Co$_{3}$Ga$_{2}$Ge$_{3}$ (Fm$\bar{3}$m, cubic) by ML-r²SCAN → mean interband ε2 from 800 to 2500 nm 25.7
PtZn$_{5}$Zr$_{4}$ (P4/mmm, tetragonal) by ML-r²SCAN → mean interband ε2 from 800 to 2500 nm 39.0
CaCo$_{4}$Mn$_{2}$Ni$_{12}$ (P6/mmm, hexagonal) by ML-r²SCAN → mean interband ε2 from 800 to 2500 nm 43.5
ordered Al$_{0.5}$Ga$_{0.5}$Mo$_{2}$ (Cmmm, orthorhombic) by ML-r²SCAN → mean interband ε2 from 800 to 2500 nm 35.7
Ga$_{2}$GeRh$_{2}$ (I4/mmm, tetragonal) by ML-r²SCAN → mean interband ε2 from 800 to 2500 nm 20.6
Nb$_{7}$S$_{12}$TlW$_{2}$ (Amm2, orthorhombic) by ML-r²SCAN → mean interband ε2 from 800 to 2500 nm 5.8
CuNi$_{2}$Pd$_{3}$ (P$\bar{3}$m1, trigonal) by ML-r²SCAN → mean interband ε2 from 800 to 2500 nm 44.2
LaAu2 (Imma) by ML-r²SCAN → mean interband ε2 from 800 to 2500 nm 34.9
Ba$_{2}$InIr (P4/mmm, tetragonal) by ML-r²SCAN → mean interband ε2 from 800 to 2500 nm 23.0
B$_{2}$Cu$_{19}$Ge$_{3}$LaPd$_{13}$ (P6/mmm, hexagonal) by ML-r²SCAN → mean interband ε2 from 800 to 2500 nm 49.1
Cr4Re3 (P-3m1) by ML-r²SCAN → mean interband ε2 from 800 to 2500 nm 48.9
Ag$_{7}$BaF$_{23}$Pd$_{2}$Si (R3, rhombohedral) by ML-r²SCAN → mean interband ε2 from 800 to 2500 nm 2.6
GeRh$_{6}$Ti (P4/mmm, tetragonal) by ML-r²SCAN → mean interband ε2 from 800 to 2500 nm 52.1
AuIr$_{4}$Zr$_{3}$ (Pmmm, orthorhombic) by ML-r²SCAN → mean interband ε2 from 800 to 2500 nm 25.1
Pt$_{2}$RuTi (P4/mmm, tetragonal) by ML-r²SCAN → mean interband ε2 from 800 to 2500 nm 35.0
CaIrNb$_{5}$ScSn (Cm, monoclinic) by ML-r²SCAN → mean interband ε2 from 800 to 2500 nm 44.6
AuSi$_{2}$Yb$_{2}$ (P4/mbm, tetragonal) by ML-r²SCAN → mean interband ε2 from 800 to 2500 nm 29.8
B$_{4}$TiV$_{3}$ (P4/mmm, tetragonal) by ML-r²SCAN → mean interband ε2 from 800 to 2500 nm 38.2
Ge$_{4}$Ir$_{3}$Mg$_{2}$ (Cmce, orthorhombic) by ML-r²SCAN → mean interband ε2 from 800 to 2500 nm 32.4
Ag$_{2}$BaZn (R$\bar{3}$m, rhombohedral) by ML-r²SCAN → mean interband ε2 from 800 to 2500 nm 25.8
PtS$_{3}$Sc (P2$_{1}$/m, monoclinic) by ML-r²SCAN → mean interband ε2 from 800 to 2500 nm 6.0
Au$_{14}$Mn$_{9}$Rh$_{3}$ (I$\bar{4}$m2, tetragonal) by ML-r²SCAN → mean interband ε2 from 800 to 2500 nm 43.9
Ca2Ni9In (P4/mmm) by ML-r²SCAN → mean interband ε2 from 800 to 2500 nm 47.1
B$_{4}$EuOs$_{4}$ (P4$_{2}$/n, tetragonal) by ML-r²SCAN → mean interband ε2 from 800 to 2500 nm 24.3
CaLaMgO (P4/nmm, tetragonal) by ML-r²SCAN+rVV10 → mean interband ε2 from 800 to 2500 nm 28.4
Ag$_{6}$In$_{4}$La (P$\bar{6}$, hexagonal) by ML-r²SCAN → mean interband ε2 from 800 to 2500 nm 47.1
Ca4RuGa (C2/c) by ML-r²SCAN → mean interband ε2 from 800 to 2500 nm 32.3
Al$_{4}$GaPd$_{3}$Y$_{2}$ (P$\bar{4}$m2, tetragonal) by ML-r²SCAN → mean interband ε2 from 800 to 2500 nm 35.2
GaSnV$_{4}$ (P4/mmm, tetragonal) by ML-r²SCAN → mean interband ε2 from 800 to 2500 nm 19.5
CoGe$_{3}$La$_{2}$Ni$_{3}$ (Pm$\bar{3}$m, cubic) by ML-r²SCAN → mean interband ε2 from 800 to 2500 nm 32.1
Ba$_{4}$LaSrZr$_{4}$ (P4/mbm, tetragonal) by ML-r²SCAN → mean interband ε2 from 800 to 2500 nm 35.2
Ag$_{12}$CuMg$_{17}$Sn$_{3}$Zn$_{7}$ (P$\bar{4}$2m, tetragonal) by ML-r²SCAN → mean interband ε2 from 800 to 2500 nm 59.6